# Properties predicted by machine learning for real and hypothetical materials (not calculations)

When monoclinic barium orthogermanate (P21/c) is calculated with ML-DFT-r2SCAN, the mean electron mass is 0.44 m_e.
When monoclinic ScCrBi2F10 (C2/c) is calculated with ML-r²SCAN+U+rVV10, the mean electron mass is 2.40 m_e.
When orthorhombic Ba4CoFeN4 (Pnma) is calculated with ML-DFT-r2SCAN, the mean electron mass is 1.83 m_e.
We ran ML-r²SCAN+rVV10 on C7H9NbMo3N5O10 (P21/m) and found that its mean electron mass is 4.1 m_e.
We ran ML-DFT-r2SCAN on tetragonal NaBa2Nb3O10 (P4/mmm) and found that its mean electron mass is 0.44 m_e.
When tetragonal CsZn4P3 (P4/mmm) is calculated with ML-DFT-r2SCAN, the mean electron mass is 0.266 m_e.
When PbWO4 (P21/c) is calculated with ML-DFT-r2SCAN, the mean electron mass is 2.47 m_e.
When monoclinic PaTiO4 (P2/c) is calculated with ML-DFT-r2SCAN, the mean electron mass is 4.5 m_e.
When AgBa2ReO6 (Fm-3m) is calculated with ML-DFT-r2SCAN, the mean electron mass is 1.49 m_e.
When monoclinic BaPbHgO2Br2 (Cm) is calculated with ML-r²SCAN+rVV10, the mean electron mass is 0.84 m_e.
We ran ML-r²SCAN+rVV10 on Rb3LiMgCl6 (R-3c) and found that its mean electron mass is 0.42 m_e.
We ran ML-r²SCAN+rVV10 on monoclinic CsRb2Ca3Cl9 (C2/m) and found that its mean electron mass is 0.49 m_e.
We ran ML-DFT-r2SCAN on triclinic Nd3SmSi2Se2O8 (P1) and found that its mean electron mass is 1.89 m_e.
We ran ML-DFT-r2SCAN on trigonal Ac2H2SeS (P-3m1) and found that its mean electron mass is 0.45 m_e.
We ran ML-DFT-r2SCAN on Li3V5Ag2H10O20 (P21) and found that its mean electron mass is 17.3 m_e.
When trigonal ZnInLaTe2Se2 (P3) is calculated with ML-r²SCAN+rVV10, the mean electron mass is 0.51 m_e.
When triclinic Si9H6FVO3S (P-1) is calculated with ML-r²SCAN+rVV10, the mean electron mass is 3.3 m_e.
We ran ML-r²SCAN+rVV10 on Be5W5Se8O12 (I41/amd) and found that its mean electron mass is 0.99 m_e.
When tetragonal NaLiWO4 (P4122) is calculated with ML-DFT-r2SCAN, the mean electron mass is 6.1 m_e.
We ran ML-DFT-r2SCAN on tetragonal Ba2NbAlVO8 (P4/nmm) and found that its mean electron mass is 2.21 m_e.
When monoclinic H17C23N11O4 (C2/c) is calculated with ML-r²SCAN+rVV10, the mean electron mass is 8.7 m_e.
When triclinic CsPaF6 (P-1) is calculated with ML-DFT-r2SCAN, the mean electron mass is 48 m_e.
When monoclinic Ba2YTl5S6 (C2/m) is calculated with ML-DFT-r2SCAN, the mean electron mass is 0.59 m_e.
We ran ML-r²SCAN+rVV10 on tetragonal CsRbBa2Bi2 (P4mm) and found that its mean electron mass is 0.203 m_e.
We ran ML-r²SCAN+U on orthorhombic Ca2LaO4 (P212121) and found that its mean electron mass is 12.8 m_e.
We ran ML-DFT-r2SCAN on hexagonal RbAlSi (P63/mmc) and found that its mean electron mass is 0.46 m_e.
We ran ML-r²SCAN+rVV10 on orthorhombic Tl2SeN2 (Pnc2) and found that its mean electron mass is 0.37 m_e.
We ran ML-r²SCAN+rVV10 on tetragonal gold monochloride (P42/ncm) and found that its mean electron mass is 0.64 m_e.
When rhombohedral Ba3CaIrO6 (R-3c) is calculated with ML-DFT-r2SCAN, the mean electron mass is 5.6 m_e.
We ran ML-r²SCAN+rVV10 on monoclinic PrHCl2 (Pm) and found that its mean electron mass is 1.51 m_e.
When orthorhombic K2HfO5 (Imm2) is calculated with ML-DFT-r2SCAN, the mean electron mass is 1.14 m_e.
We ran ML-r²SCAN+rVV10 on monoclinic RbV3RuBr15 (P21) and found that its mean electron mass is 11.5 m_e.